Estimated by a model fitted to DFT

[surrogate HSE06] 4H-SiC (P63mc), nearest-neighbour pair of Ag substituting for C and one S atom in place of a host Si atom: binding energy (positive if they attract) (between neutral defects) = 4.39 eV
[surrogate HSE06] silicon, empty Si lattice site immediately neighbouring Al on the Si sublattice: complex binding energy for total charge 0 = 1.61 eV
[ML-predicted HSE06] alpha-Al2O3 (R-3c), Te on O's site next to interstitial O: binding energy of the 0 complex = 1.06 eV
[surrogate HSE06] wurtzite GaN, nearest-neighbor pair of Sr at a Ga site and As at a Ga site: binding energy (positive if they attract) (between neutral defects) = 2.62 eV